| Compound | Symmetry | System | Method | Remark | Result |
|---|---|---|---|---|---|
| Ba₃Lu on top of a-HfO₂ | - | - | ML-DFT (r2SCAN) | a learned potential made the glass; this method failed a lab check | Φm,eff 3.25 eV |
| V | P63/mmc | dilute Al solute | ML-DFT (r2SCAN) | - | solution energy referenced to the solute's elemental chemical potential -0.80 eV |
| K₄Cu(PO₄)₂ | No. 2 | - | ML-hybrid DFT (HSE06) | - | predicted Eg 4.06 eV |
| melt-quenched amorphous As₂₈Sb₃₅Se₁₀S₂₇ | - | - | ML-r2SCAN+rVV10 | a learned potential made the glass | density ρ 4.75 g cm⁻³ |
| InGaP2 | Pmc21 | C on P's site, in the growth that favours it most | ML-r2SCAN+rVV10 with HSE06 band edges | further charges may be stable | defect formation enthalpy with the Fermi energy at midgap 1.82 eV |
| melt-quenched amorphous 63Al₂O₃·37Sc₂O₃ | - | - | ML-r2SCAN+rVV10 | a learned potential made the glass | elastic modulus (E) 143 GPa |
| La2CO3 | P-3m1 | (10-12) surface | ML-DFT (r2SCAN) | - | energy of hydrogen adsorption with the regularized-restored SCAN (r²SCAN) functional -0.03 eV |
| AsS2 | P21 | Ge on As's site | an ML model of the study of a defect (r2SCAN+rVV10, against HSE06's band edges) | further charges may be stable | defect formation energy for a midgap Fermi level, minimized over the allowed atomic chemical potentials 0.85 eV |